Properties predicted by machine learning for real and hypothetical materials

Compound; Space group; Method; Valence-band spin splitting [meV]
CaGaH5; Pnma; ML-r2SCAN + spin-orbit coupling; 0.00
SrTiO2(TeO3); P21; ML-r2SCAN + spin-orbit coupling; 0.05
Ba5Nb2O10; Cmc21; ML-r2SCAN + spin-orbit coupling; 1.64
K3(TeO3)(OH); P21/m; ML-r2SCAN + spin-orbit coupling; 0.00
MgPdF₄ (magnesium palladium fluoride); No. 140; ML-r2SCAN + spin-orbit coupling; 0.00
C₁₂H₁₆Cd₅F₂N₂₈O₂; No. 2; ML-r2SCAN + spin-orbit coupling; 0.00
Sr2La2Zn8O13; Cm; ML-r2SCAN + spin-orbit coupling; 0.05
CH₅N₅O₆PbS; No. 2; ML-r2SCAN + spin-orbit coupling; 0.00